Surrogate-model predictions

According to estimated r2SCAN+rVV10, Fm-3m Rh2P(100) on Pm-3m BaMoO3(100) has a work of separation of 3.7 J/m². At the estimated r2SCAN+rVV10 level, Pm-3m PrCd(111) on P-6m2 WN(10-10) shows a work of separation of 2.2 J/m². At the estimated r2SCAN+rVV10 level, Pm-3m CoGa(110) on Fm-3m SrCl2(111) (remark: this method failed a lab check: work of separation) shows a work of separation of 0.3 J/m². According to estimated r2SCAN+rVV10, R-3 La4Ti3O12(0001) on R-3 CaSnO3(0001) has a work of separation of 2 J/m². At the estimated r2SCAN+rVV10 level, P4/mmm NbIr(101) on P-3m1 TiTe2(0001) shows a work of separation of 1.6 J/m². At the estimated r2SCAN+rVV10 level, Pm-3m CuAu3(100) on Pm-3m BaNbO3(100) shows a work of separation of 1.8 J/m². At the estimated r2SCAN+rVV10 level, Cmcm NiB(010) on Fddd RuGa2(111) (remark: this method failed a lab check: work of separation) shows a work of separation of 2.5 J/m². According to estimated r2SCAN+rVV10, F-43m InAs(110) on R-3c GaF3(10-14) has a work of separation of 0.7 J/m². According to estimated r2SCAN+rVV10, Fm-3m LiBr(100) on Pnnm FeP2(101) has a work of separation of 0.4 J/m². According to estimated r2SCAN+rVV10, Pm-3m BaMoO3(100) on F-43m GaN(100) (remark: this method failed a lab check: work of separation) has a work of separation of 3 J/m². According to estimated r2SCAN+rVV10, Pm-3m BaSnO3(100) on P63/mmc YSF(10-10) has a work of separation of 0.8 J/m². According to estimated r2SCAN+rVV10, Fm-3m TiC(100) on P-3m1 BaMg2P2(0001) (remark: this method failed a lab check: work of separation) has a work of separation of 1.3 J/m². At the estimated r2SCAN+rVV10 level, P4_2/nmc Nb4O5(201) on Fm-3m K2PtCl6(111) (remark: this method failed a lab check: work of separation) shows a work of separation of 1.3 J/m². At the estimated r2SCAN+rVV10 level, I4/mcm Cr5B3(001) on P-31m SrSb2O6(10-12) (remark: this method failed a lab check: work of separation) shows a work of separation of 3 J/m². At the estimated r2SCAN+rVV10 level, Fm-3m Au(111) on Pbam Y4C5(010) shows a work of separation of 2.5 J/m². At the estimated r2SCAN+rVV10 level, P6_3/mmc Ru(0001) on P4/mcc NbTe4(100) shows a work of separation of 1.7 J/m². At the estimated r2SCAN+rVV10 level, P-6m2 WC(10-10) on Pnma LaFeO3(100) (remark: this method failed a lab check: work of separation) shows a work of separation of 1.3 J/m². At the estimated r2SCAN+rVV10 level, C2/m NbTe2(10-1) on P4_2/mmc PtS(101) (remark: this method failed a lab check: work of separation) shows a work of separation of 0.6 J/m². According to estimated r2SCAN+rVV10, P6_3/mmc Hf(10-11) on Pm-3m Ti3AlN(100) has a work of separation of 3.6 J/m². At the estimated r2SCAN+rVV10 level, P-3m1 MgBe2N2(0001) on Pa-3 ZnSe2(100) shows a work of separation of 0.3 J/m². At the estimated r2SCAN+rVV10 level, P6/mmm YB2(10-11) on Immm LiC(011) (remark: this method failed a lab check: work of separation) shows a work of separation of 1 J/m². According to estimated r2SCAN+rVV10, I4/mcm Ba3SiO5(112) on P-62m NaO(10-10) has a work of separation of 0.9 J/m². At the estimated r2SCAN+rVV10 level, Fm-3m Ni(100) on Fm-3m NaCl(100) (remark: this method failed a lab check: work of separation) shows a work of separation of 0.5 J/m².